Q: What does ML-r²SCAN and r²SCAN+rVV10 give for the strontium bismuth telluride Sr3Bi2Te6 in R-3m?
A: The total (electronic + ionic) dielectric constant is 29.3.

Q: What does ML-r²SCAN+U and HSE06 give for the rubidium barium bismuth fluoride RbBaBiF6 in Cc?
A: The total (electronic + ionic) dielectric constant is 12.4.

Q: What does ML-r²SCAN and r²SCAN+rVV10 give for As2Cs2Si in Ibam?
A: The total (electronic + ionic) dielectric constant is 9.6.

Task: estimate the ML-DFT (r2SCAN) result for K2Li6CeO6 in P-1.
Answer: total (electronic + ionic) dielectric constant 11.6

Task: estimate the ML-r²SCAN+U and HSE06 result for the nickel copper vanadium oxide NiCuV4O12 in C2.
Answer: total (electronic + ionic) dielectric constant 9.3

Q: What does ML-r²SCAN+U and HSE06 give for the iron scandium tin oxide FeSc2SnO6 in P1?
A: The total (electronic + ionic) dielectric constant is 14.5.

Task: estimate the ML-HSEsol result for the magnesium aluminum tin arsenide MgAl2SnAs4 in I-42m.
Answer: total (electronic + ionic) dielectric constant 10.9

Task: estimate the ML-DFT (r2SCAN) result for SrAl4GeH10 in R32.
Answer: total (electronic + ionic) dielectric constant 10.0

Task: estimate the ML-DFT (r2SCAN) result for the calcium zinc oxide CaZn3O4 in Pmn21.
Answer: total (electronic + ionic) dielectric constant 9.0

Task: estimate the ML-DFT (r2SCAN) result for Au2HfMg3O12Sc4 in R3.
Answer: total (electronic + ionic) dielectric constant 15.9

Q: What does ML-DFT (r2SCAN) give for the magnesium protactinium oxide MgPa2O6 in C2/c?
A: The total (electronic + ionic) dielectric constant is 23.6.

Task: estimate the ML-r²SCAN and r²SCAN+rVV10 result for AgBCl4 in P6422.
Answer: total (electronic + ionic) dielectric constant 4.73

Task: estimate the ML-DFT (r2SCAN) result for Ba9F20P2Zr2 in P1.
Answer: total (electronic + ionic) dielectric constant 12.1

Q: What does ML-DFT (r2SCAN) give for Hf3O32PbV8Zn3Zr in I4/mmm?
A: The total (electronic + ionic) dielectric constant is 21.1.

Q: What does ML-r²SCAN and r²SCAN+rVV10 give for C9H19NO7 in P1?
A: The total (electronic + ionic) dielectric constant is 4.09.

Task: estimate the ML-r²SCAN+U and HSE06 result for TiCaO4 in Pna21.
Answer: total (electronic + ionic) dielectric constant 15.9

Q: What does ML-r²SCAN+U and HSE06 give for Sc2CrF8 in C2/m?
A: The total (electronic + ionic) dielectric constant is 8.1.

Q: What does ML-DFT (r2SCAN) give for Sr2AgSbO6 in P21/c?
A: The total (electronic + ionic) dielectric constant is 14.3.

Q: What does ML-r²SCAN+U, with HSE06's ε∞ give for B2WO6 in P212121?
A: The total (electronic + ionic) dielectric constant is 10.8.

Q: What does ML-r²SCAN+U, with HSE06's ε∞ give for the copper iron aluminum oxide CuFeAlO4 in C2221?
A: The total (electronic + ionic) dielectric constant is 11.7.

Q: What does ML-DFT (r2SCAN) give for Cd2N4SiSn in I-42m?
A: The total (electronic + ionic) dielectric constant is 12.7.

Task: estimate the ML-r²SCAN+U, with PBEsol+U's ε∞ result for As2BaNiO7 in P-1.
Answer: total (electronic + ionic) dielectric constant 9.7

Q: What does ML-DFT (r2SCAN) give for Fr2PbO3 in R3?
A: The total (electronic + ionic) dielectric constant is 11.4.

Task: estimate the ML-r²SCAN+rVV10 and HSE06 result for Sn(SeO4)2 in C2/m.
Answer: total (electronic + ionic) dielectric constant 6.9

Q: What does ML-DFT (r2SCAN) give for Ag2Ga2S6Sc2Se in P-1?
A: The total (electronic + ionic) dielectric constant is 13.6.

Task: estimate the ML-r²SCAN, with HSE06's ε∞ result for the iron tungsten oxide Fe3WO6 in R-3.
Answer: total (electronic + ionic) dielectric constant 28.1

Task: estimate the ML-HSE06+D3 result for sodium cadmium orthophosphate in Pnma.
Answer: total (electronic + ionic) dielectric constant 7.2

Q: What does ML-DFT (r2SCAN) give for orthorhombic La2O5Ti?
A: The total (electronic + ionic) dielectric constant is 25.0.

Task: estimate the ML-DFT (r2SCAN) result for Na4Al3Ge3Se12Cl in P-43n.
Answer: total (electronic + ionic) dielectric constant 6.9

Q: What does ML-r²SCAN and r²SCAN+rVV10 give for Se2Sn3Te in Pnma?
A: The total (electronic + ionic) dielectric constant is 39.2.

Q: What does ML-r²SCAN+U and HSE06 give for AlBCdO4 in I-42d?
A: The total (electronic + ionic) dielectric constant is 7.9.

Task: estimate the ML-r²SCAN+U+rVV10 and HSE06 result for MnTe2O6F2 in P-3.
Answer: total (electronic + ionic) dielectric constant 9.3